{"compound": "In₂WO₆", "space_group": "P4₂/mnm", "method": "ML-DFT (r2SCAN)", "mean κ_lat at 300 K with no phonon–isotope scattering (r2SCAN phonon BTE) [W/m-K]": 12.0}
{"compound": "Cd3ZnSe4", "space_group": "I-42m", "system": "temperature: 300", "method": "ML-DFT (r2SCAN)", "mean κ_lat at 300 K with no phonon–isotope scattering (r2SCAN phonon BTE) [W/m-K]": 5.4}
{"compound": "LaSc₃Te₆", "space_group": "C2/m", "system": "temperature: 300", "method": "ML-DFT (r2SCAN)", "mean κ_lat at 300 K with no phonon–isotope scattering (r2SCAN phonon BTE) [W/m-K]": 2.43}
{"compound": "Cd₄Te₃O", "space_group": "C2/c", "method": "ML-DFT (r2SCAN)", "mean κ_lat at 300 K with no phonon–isotope scattering (r2SCAN phonon BTE) [W/m-K]": 1.10}
{"compound": "YAcWO₆", "space_group": "P312", "system": "for T = 300 K", "method": "ML-DFT (r2SCAN)", "monoisotopic lattice thermal conductivity [W/m-K]": 3.3}
{"compound": "Pb₂FeNbO₆", "space_group": "R3", "system": "for T = 300 K", "method": "ML-r2SCAN+U", "monoisotopic lattice thermal conductivity [W/m-K]": 1.80}
{"compound": "Y2Fe2O3S2", "space_group": "I4/mmm", "system": "at 300 K", "method": "ML-DFT (r2SCAN)", "monoisotopic lattice thermal conductivity [W/m-K]": 3.22}
{"compound": "CdZnGeO₃", "space_group": "P2₁/c", "system": "temperature: 300", "method": "ML-DFT (r2SCAN)", "mean κ_lat at 300 K with no phonon–isotope scattering (r2SCAN phonon BTE) [W/m-K]": 3.21}
{"compound": "NaAlTe₂", "space_group": "C2/c", "system": "for T = 300 K", "method": "ML-r2SCAN+rVV10", "monoisotopic lattice thermal conductivity [W/m-K]": 0.75}
{"compound": "lithium indium telluride", "space_group": "Pna2₁", "system": "for T = 300 K", "method": "ML-DFT (r2SCAN)", "monoisotopic lattice thermal conductivity [W/m-K]": 3.5}
{"compound": "CuCoPtS4", "space_group": "Imma", "system": "at 300 K", "method": "ML-DFT (r2SCAN)", "monoisotopic lattice thermal conductivity [W/m-K]": 19.3}
{"compound": "lanthanum oxyselenide", "space_group": "P4₂mc", "method": "ML-DFT (r2SCAN)", "mean κ_lat at 300 K with no phonon–isotope scattering (r2SCAN phonon BTE) [W/m-K]": 8.0}
{"compound": "Cu2CdSiTeS3", "space_group": "P1", "system": "at 300 K", "method": "ML-DFT (r2SCAN)", "monoisotopic lattice thermal conductivity [W/m-K]": 3.09}
{"compound": "LiBe₂AlS₄", "space_group": "P2₁/c", "system": "for T = 300 K", "method": "ML-DFT (r2SCAN)", "monoisotopic lattice thermal conductivity [W/m-K]": 18.9}
{"compound": "barium peroxide", "space_group": "C2/c", "system": "for T = 300 K", "method": "ML-DFT (r2SCAN)", "monoisotopic lattice thermal conductivity [W/m-K]": 2.65}
{"compound": "Sr2TiO(PO4)2", "space_group": "Cc", "system": "at 300 K", "method": "ML-DFT (r2SCAN)", "monoisotopic lattice thermal conductivity [W/m-K]": 1.95}